Approximate values: calculated results with some random noise added.

Q: What is the approximate r²SCAN+rVV10 with HSE06 band edges valence offset (film less substrate) for Ba<sub>2</sub>SnO<sub>4</sub> (001) (I4/mmm) covered by SnO (001) (P4/nmm)? A: 0.91 eV.
Within approximate r²SCAN+rVV10 with HSE06 band edges, the valence offset (film less substrate) for P63/mmc SrCuAs(0001) on Pnma BiF3(100) comes to 3.9 eV.
The approximate r²SCAN+rVV10 with HSE06 band edges valence offset (film less substrate) for SrV<sub>2</sub>O<sub>6</sub> (101) (Pnma) covered by Ag<sub>2</sub>O<sub>3</sub> (110) (Fdd2) is about 0.81 eV.
With approximate r²SCAN+rVV10 with HSE06 band edges, the valence offset (film less substrate) for R-3m CaCN2(01-12) on F-43m GaN(110) is -0.83 eV.
Result for BeSiN<sub>2</sub> (010) (Pna2<sub>1</sub>) covered by ZrO<sub>2</sub> (100) (P4<sub>2</sub>/nmc), approximate r²SCAN+rVV10 with HSE06 band edges level, valence offset (film less substrate): -1.42 eV.
The table lists the approximate r²SCAN+rVV10 with HSE06 band edges valence offset (film less substrate) for Sr<sub>2</sub>Nb<sub>2</sub>O<sub>7</sub> (010) (Cmc2<sub>1</sub>) covered by InGaAs<sub>2</sub> (100) (P-4m2) [zincblende (110)] as about 3.86 eV.
Going by approximate r²SCAN+rVV10 with HSE06 band edges, the valence offset (film less substrate) for RuP<sub>2</sub> (101) (Pnnm) covered by LaOBr (001) (P4/nmm) should be -2.4 eV.
In approximate r²SCAN+rVV10 with HSE06 band edges, the valence offset (film less substrate) associated with ZrO<sub>2</sub> (111) (Fm-3m) covered by SrZn<sub>2</sub>P<sub>2</sub> (0001) (P-3m1) is 3.52 eV.
The approximate r²SCAN+rVV10 with HSE06 band edges result for the valence offset (film less substrate) of CdS (100) (F-43m) covered by RbMnF<sub>3</sub> (100) (Pm-3m) is about 0.75 eV.
